# Approximate values from a learned model for materials that may not exist (not calculations)

amorphous Zr₃₀.₄Mg₄.₅Ca₂.₆O₅₁.₂N₁₁.₂ / ML-r²SCAN+rVV10 (remark: a learned potential made the glass) / Young's modulus 136 GPa
MgS₀.₉₃₇₅Te₀.₀₆₂₅–Zn₀.₀₆₂₅Mg₀.₉₃₇₅S heterointerface, (110) orientation, at the in-plane lattice constant of InAs₀.₃₁₂₅P₀.₆₈₇₅ / ML-HSE06 + SOC (remark: this method failed a lab check) / hole barrier from the first layer into the second 0.59 eV
C₈H₂₄N₆NiO₄ (P-1) / ML-r²SCAN+rVV10 / estimated band gap 2.15 eV
amorphous Zn₂₃.₈In₁₁.₁W₆.₂O₅₈.₉ / ML-r²SCAN+rVV10 (remark: a learned potential made the glass) / Young's modulus 87 GPa
amorphous SiO2/HfO2 with an oxide layer of 75% Pa and 25% Y / ML-DFT-r2SCAN (remark: a learned potential made the glass; this method failed a lab check; the HfO2 is largely crystalline) / threshold shift -0.178 V
Ca₇In₃Ga₃Te₂O₂₀ (Cmc2₁) / ML-DFT-r2SCAN / formation energy -2.33 eV/atom
Rb₂O (110) (Fm-3m) on top of MgAl₂O₄ (100) (Fd-3m) / ML-r²SCAN+rVV10 (remark: this method failed a lab check) / work of separation 1.89 J/m²
amorphous Nb69La31 oxide / ML-r²SCAN+rVV10 (remark: a learned potential made the glass) / formation energy -3.17 eV/atom
AuAs (Pnma) / ML-r²SCAN, from the Fermi surface / mean plasma frequency 4.30 eV
Si₀.₉Ca₀.₁O₁.₉/4H-SiC heterojunction / ML-r²SCAN with hybrid band edges (remark: a learned potential made the glass; this method failed a lab check) / electron barrier 2.85 eV
Tb₂CoCrO₆ (P2₁2₁2) / ML-r²SCAN+U / formation energy -2.94 eV/atom
KCd₄P₃ (R-3m) / ML-DFT-r2SCAN / static dielectric constant 27.2
Ge₈Se₇S (P-1), C_{Se} / ML-DFT-HSE06 (remark: further charges may be stable) / transition level above valence band (0/-1) 0.32 eV
ScRhN₂ (100) (Pmc2₁) [wurtzite (11-20)] on top of InGaO₃ (0001) (P6₃/mmc) / ML-r²SCAN+rVV10 (remark: this method failed a lab check) / work of separation 2.16 J/m²
Ca2HfS4 (Cmmm), (010) surface, from the bulk band edges / ML-DFT-r2SCAN / ionization energy 6.03 eV
AlFe₂Cu₇SiGe₄ (Cmcm) / ML-DFT-r2SCAN / plasma frequency 3.31 eV
HoGeTe3 (R-3) / ML-DFT-HSE06 (remark: 4f levels left out) / estimated band gap 1.33 eV
R-3m RbNdS2(10-14) on I-42d CuGaS2(110) / ML-r²SCAN+rVV10 (remark: this method failed a lab check) / work of separation 0.58 J/m²
amorphous Si₂₆.₂Ta₄.₉La₁.₆O₆₇.₂ / an ML model of a learned potential / density 3.11 g/cm³
Li₆Zn₃Si₂CO₁₂ (C2/c) / ML-HSE06 with spin-orbit coupling where it matters / mean electron effective mass 0.57 m_e
MgTi2O2(VO4)2 (P-6m2), (10-10) surface, from the bulk band edges / ML-DFT-HSE06 / ionization energy 9.15 eV
AgHg₇Ga₃₂S₂₄ (P1), (001) facet / ML-r²SCAN+rVV10 / surface energy 0.44 J/m2
CuInO3 (Pmn21) / ML-r²SCAN+rVV10, quasi-harmonic to first order / mean linear thermal expansion at 300 K by r2SCAN 6.7 10⁻⁶/K
CaYIn₈Ge₂ (Pbam) / ML-DFT-r2SCAN / phonon-limited resistivity at 300 K 37.1 μΩ cm
AgMg₂GaTe₄ (I-42m), Si_{Ga} / ML-DFT-HSE06 (remark: further charges may be stable) / transition level above valence band (0/-1) 1.81 eV
N-terminated diamond (111)–ZrGe₂ interface / ML-DFT-r2SCAN / interface energy 3.89 J/m²
As₄Te₅Se (Cm), (010) facet / ML-r²SCAN+rVV10 / surface energy 0.38 J/m2
MgRu₃Zn₂ (P4/mmm) / ML-DFT-r2SCAN / formation energy 0.04 eV/atom
amorphous Ga₂₁Hf₁₅.₈O₆₃.₂ / ML-r²SCAN+rVV10 (remark: a learned potential made the glass) / formation energy -2.80 eV/atom
C28H36N2 (P-1) / ML-r²SCAN+rVV10 / mean electron effective mass 5.3 m_e
SrBi₂O₄ (I4₁), migration of the O interstitial, ion charge: -2, path: the easiest / ML-r²SCAN on a learned potential's paths / migration barrier 0.75 eV
W₂Ru₆B (Fm-3m) / ML-DFT-r2SCAN / plasma frequency 5.10 eV